Neural-network predictions.

compound, space group, method, estimated spin-orbit-corrected direct band-gap energy [eV]
Ba2InNbO6, C2/m, ML-HSE06, 5.22